Neural-network predictions (not simulated directly).

With ML-r²SCAN+rVV10, we obtain for amorphous Nb78Ga14Ti8 oxide (remark: a learned potential made the glass) a mass density ρ$_m$ of 4.2 g/cm³. Calculations on Ba$_{0.57}$Zr$_{0.3}$Mg$_{0.07}$Ti$_{0.06}$ glass with ML-r2SCAN meta-GGA (remark: a learned potential made the glass) yield a mass density ρ$_m$ of 4.5 g/cm³. With ML-r²SCAN+rVV10, we obtain for amorphous Si83Al10Ba7 oxynitride with 69% N (remark: a learned potential made the glass) a mass density ρ$_m$ of 3.2 g/cm³. With ML-r²SCAN+rVV10, we obtain for silicon magnesium boron oxynitride glass (Mg/(Si+Mg+B) = 0.19, B/(Si+Mg+B) = 0.18, N/(N+O) = 0.37) (remark: a learned potential made the glass) a mass density ρ$_m$ of 2.6 g/cm³. Calculations on amorphous Zr53Al28K19 oxide with ML-r²SCAN+rVV10 (remark: a learned potential made the glass) yield a mass density ρ$_m$ of 4.3 g/cm³. Calculations on Si$_{0.31}$Te$_{0.08}$Se$_{0.61}$ glass with ML-r²SCAN+rVV10 (remark: a learned potential made the glass) yield a mass density ρ$_m$ of 3.4 g/cm³. Calculations on La$_{0.9}$W$_{0.1}$O$_{1.65}$ glass with ML-r²SCAN+rVV10 (remark: a learned potential made the glass) yield a mass density ρ$_m$ of 6.4 g/cm³. Calculations on amorphous As30Ge4Sb11S55 with ML-r²SCAN+rVV10 (remark: a learned potential made the glass) yield a mass density ρ$_m$ of 3.5 g/cm³. With ML-r²SCAN+rVV10, we obtain for In$_{0.72}$Si$_{0.18}$Ge$_{0.1}$O$_{1.64}$ glass (remark: a learned potential made the glass) a mass density ρ$_m$ of 5.9 g/cm³. With ML-r²SCAN+rVV10, we obtain for Si$_{0.21}$As$_{0.18}$Sb$_{0.34}$Te$_{0.27}$ glass (remark: a learned potential made the glass) a mass density ρ$_m$ of 5.2 g/cm³. With ML-r2SCAN meta-GGA, we obtain for Ti$_{0.53}$W$_{0.2}$Al$_{0.19}$La$_{0.08}$ glass (remark: a learned potential made the glass) a mass density ρ$_m$ of 7.1 g/cm³. With ML-r²SCAN+rVV10, we obtain for Ge$_{0.12}$Sb$_{0.16}$Te$_{0.17}$S$_{0.55}$ glass (remark: a learned potential made the glass) a mass density ρ$_m$ of 3.8 g/cm³. Calculations on Sn$_{0.09}$Te$_{0.91}$ glass with ML-r²SCAN+rVV10 (remark: a learned potential made the glass) yield a mass density ρ$_m$ of 5.9 g/cm³. With ML-r2SCAN meta-GGA, we obtain for amorphous Mo51Ta25Zr24 (remark: a learned potential made the glass) a mass density ρ$_m$ of 10.5 g/cm³. Calculations on In$_{0.82}$Si$_{0.11}$Mg$_{0.07}$O$_{1.52}$ glass with ML-r²SCAN+rVV10 (remark: a learned potential made the glass) yield a mass density ρ$_m$ of 6.2 g/cm³. Calculations on amorphous Zr38Ga27P20N15 oxide with ML-r²SCAN+rVV10 (remark: a learned potential made the glass) yield a mass density ρ$_m$ of 4.3 g/cm³. With ML-r²SCAN+rVV10, we obtain for Mg$_{0.25}$Si$_{0.15}$Se$_{0.6}$ glass (remark: a learned potential made the glass) a mass density ρ$_m$ of 3.6 g/cm³. With ML-r²SCAN+rVV10, we obtain for amorphous Zn46Ge29Ta13Al12 oxide (remark: a learned potential made the glass) a mass density ρ$_m$ of 5.4 g/cm³. Calculations on amorphous Sb34Ge24Sn22Te20 with ML-r²SCAN+rVV10 (remark: a learned potential made the glass) yield a mass density ρ$_m$ of 6.0 g/cm³. Calculations on amorphous Co59Hf22Ta19 with ML-r2SCAN meta-GGA (remark: a learned potential made the glass) yield a mass density ρ$_m$ of 12.7 g/cm³. With ML-r²SCAN+rVV10, we obtain for aluminum boron oxynitride glass (B/(Al+B) = 0.38, N/(N+O) = 0.15) (remark: a learned potential made the glass) a mass density ρ$_m$ of 2.7 g/cm³. Calculations on Sn$_{0.6}$Zn$_{0.34}$Ge$_{0.06}$O$_{1.66}$ glass with ML-r²SCAN+rVV10 (remark: a learned potential made the glass) yield a mass density ρ$_m$ of 6.2 g/cm³. Calculations on amorphous Si61Sn26Zn13 oxide with ML-r²SCAN+rVV10 (remark: a learned potential made the glass) yield a mass density ρ$_m$ of 3.6 g/cm³. With ML-r²SCAN+rVV10, we obtain for barium silicon oxynitride glass (Si/(Ba+Si) = 0.45, N/(N+O) = 0.17) (remark: a learned potential made the glass) a mass density ρ$_m$ of 4.6 g/cm³. With ML-r²SCAN+rVV10, we obtain for W$_{0.42}$Sr$_{0.25}$Al$_{0.19}$Nb$_{0.14}$O$_{2.145}$ glass (remark: a learned potential made the glass) a mass density ρ$_m$ of 5.1 g/cm³. With ML-r²SCAN+rVV10, we obtain for Ge$_{0.18}$As$_{0.53}$Te$_{0.17}$S$_{0.12}$ glass (remark: a learned potential made the glass) a mass density ρ$_m$ of 4.7 g/cm³. With ML-r2SCAN meta-GGA, we obtain for Co$_{0.36}$Ta$_{0.17}$B$_{0.14}$P$_{0.33}$ glass (remark: a learned potential made the glass) a mass density ρ$_m$ of 8.8 g/cm³. Calculations on In$_{0.09}$S$_{0.91}$ glass with ML-r²SCAN+rVV10 (remark: a learned potential made the glass) yield a mass density ρ$_m$ of 2.5 g/cm³. Calculations on amorphous W85Mg15 oxide with ML-r²SCAN+rVV10 (remark: a learned potential made the glass) yield a mass density ρ$_m$ of 5.3 g/cm³. Calculations on amorphous Ag76Ti24 oxide with ML-r²SCAN+rVV10 (remark: a learned potential made the glass) yield a mass density ρ$_m$ of 6.8 g/cm³. Calculations on amorphous W86Ge14 oxide with ML-r²SCAN+rVV10 (remark: a learned potential made the glass) yield a mass density ρ$_m$ of 5.2 g/cm³. With ML-r²SCAN+rVV10, we obtain for Al$_{0.49}$Zn$_{0.28}$B$_{0.23}$O$_{1.36}$ glass (remark: a learned potential made the glass) a mass density ρ$_m$ of 3.5 g/cm³.